Approximate values from a learned model (not first-principles results):

Compound; Functional; Remark; Electron barrier from the first layer into the second [eV]
β-Al0.75In0.5Ga0.75O3/β-AlIn0.25Ga0.75O3 heterojunction on a (010) β-Al0.25Ga1.75O3 substrate; an ML model of a dielectric-dependent hybrid + SOC; this method failed a lab check; 0.70
AgTa0.25Nb0.75O3/PbZr0.25Ti0.75O3 heterojunction on a (001) SrTiO3 substrate; an ML model of a dielectric-dependent hybrid + SOC; this method failed a lab check; 0.34
SrGeO3/BaSn0.25Ge0.75O3 heterojunction on a (001) SrHfO3 substrate; an ML model of a dielectric-dependent hybrid + SOC; this method failed a lab check; -0.54
Sr0.5Ca0.5SnO3/YInO3 heterojunction on a (001) AgNbO3 substrate; an ML model of a dielectric-dependent hybrid + SOC; this method failed a lab check; 1.02
Ba0.5Sr0.5HfO3/Sr0.5Ca0.5ZrO3 heterojunction on a (001) Ba0.5Ca0.5HfO3 substrate; an ML model of a dielectric-dependent hybrid + SOC; this method failed a lab check; -0.05
KNbO3/KTa0.5Nb0.5O3 heterojunction on a (001) Ba0.5Pb0.5SnO3 substrate; an ML model of a dielectric-dependent hybrid + SOC; this method failed a lab check; 0.26
PbHfO3/AgSbO3 heterojunction on a (001) K0.5Ag0.5NbO3 substrate; an ML model of a dielectric-dependent hybrid + SOC; this method failed a lab check; -2.37
CaSnO3/BaSnO3 heterojunction on a (001) LaScO3 substrate; an ML model of a dielectric-dependent hybrid + SOC; this method failed a lab check; -1.00
β-(Al0.75In0.25)2O3/β-(Al0.625Ga0.375)2O3 heterojunction on a (010) β-AlIn0.5Ga0.5O3 substrate; an ML model of a dielectric-dependent hybrid + SOC; this method failed a lab check; 0.42
β-Bi1.5In0.25Ga0.25O3/β-(Al0.125Ga0.875)2O3 heterojunction on a (001) β-Al0.5Ga1.5O3 substrate; an ML model of a dielectric-dependent hybrid + SOC; this method failed a lab check; 0.96
Ba0.5Pb0.5HfO3/YScO3 heterojunction on a (001) SrTiO3 substrate; an ML model of a dielectric-dependent hybrid + SOC; this method failed a lab check; 2.52
KNbO3/SrZr0.25Ge0.75O3 heterojunction on a (001) SrTiO3 substrate; an ML model of a dielectric-dependent hybrid + SOC; this method failed a lab check; 1.84
SrSnO3/NaTaO3 heterojunction on a (001) SrTiO3 substrate; an ML model of a dielectric-dependent hybrid + SOC; this method failed a lab check; 0.01
SrTiO3/PbHf0.25Ge0.75O3 on LSAT(001); an ML model of a dielectric-dependent hybrid + SOC; this method failed a lab check; 0.26
β-Al0.75Ga1.25O3/β-AlGaO3 on β-In0.5Ga1.5O3(010); an ML model of a dielectric-dependent hybrid + SOC; this method failed a lab check; 0.29
BaSnO3/Y0.5Bi0.5ScO3 on KNb0.5Sb0.5O3(001); an ML model of a dielectric-dependent hybrid + SOC; this method failed a lab check; 2.19
CaSnO3/LaAl0.75Lu0.25O3 heterojunction on a (001) SrTiO3 substrate; an ML model of a dielectric-dependent hybrid + SOC; this method failed a lab check; 1.97
PbSnO3/KTaO3 heterojunction on a (001) GdScO3 substrate; an ML model of a dielectric-dependent hybrid + SOC; this method failed a lab check; -0.02
Sr0.5Ca0.5TiO3/SrGeO3 heterojunction on a (001) SrZr0.25Ti0.75O3 substrate; an ML model of a dielectric-dependent hybrid + SOC; this method failed a lab check; -1.51
β-(Al0.375Ga0.625)2O3/β-Al1.25In0.25Ga0.5O3 heterojunction on a (−201) β-Al1.25In0.5Ga0.25O3 substrate; an ML model of a dielectric-dependent hybrid + SOC; this method failed a lab check; 0.22
β-Al0.75Ga1.25O3/β-Al1.25In0.25Ga0.5O3 on β-Al0.25Ga1.75O3(−201); an ML model of a dielectric-dependent hybrid + SOC; this method failed a lab check; 0.19
β-(Al0.125Ga0.875)2O3/β-Al0.75In0.5Ga0.75O3 heterojunction on a (−201) β-In0.25Ga1.75O3 substrate; an ML model of a dielectric-dependent hybrid + SOC; this method failed a lab check; 0.16
KTaO3/SrZr0.25Sn0.75O3 on KTa0.75Nb0.25O3(001); an ML model of a dielectric-dependent hybrid + SOC; this method failed a lab check; 1.38
KNbO3/AgNbO3 heterojunction on a (001) CaHfO3 substrate; an ML model of a dielectric-dependent hybrid + SOC; this method failed a lab check; 0.00
β-Al0.75In0.5Ga0.75O3/β-(Al0.25Ga0.75)2O3 heterojunction on a (001) β-Ga2O3 substrate; an ML model of a dielectric-dependent hybrid + SOC; this method failed a lab check; 0.32
SrSnO3/SrHfO3 heterojunction on a (001) SrSn0.5Ti0.5O3 substrate; an ML model of a dielectric-dependent hybrid + SOC; this method failed a lab check; 2.11
BaTiO3/BaZr0.25Ti0.75O3 heterojunction on a (001) YLuO3 substrate; an ML model of a dielectric-dependent hybrid + SOC; this method failed a lab check; -0.03
Sr0.5Ca0.5SnO3/SrZrO3 heterojunction on a (001) Ba0.5Pb0.5Hf0.25Sn0.75O3 substrate; an ML model of a dielectric-dependent hybrid + SOC; this method failed a lab check; 1.81
β-Al0.25In0.5Ga1.25O3/β-Al1.5Ga0.5O3 on β-Ga2O3(010); an ML model of a dielectric-dependent hybrid + SOC; this method failed a lab check; 1.77
CaSnO3/SrSnO3 heterojunction on a (001) LSAT substrate; an ML model of a dielectric-dependent hybrid + SOC; this method failed a lab check; -0.48
β-(Al0.375Ga0.625)2O3/β-(Al0.75Ga0.25)2O3 heterojunction on a (010) β-Al0.5In0.5GaO3 substrate; an ML model of a dielectric-dependent hybrid + SOC; this method failed a lab check; 0.65
YScO3/SrTiO3 on SrTiO3(001); an ML model of a dielectric-dependent hybrid + SOC; this method failed a lab check; -3.08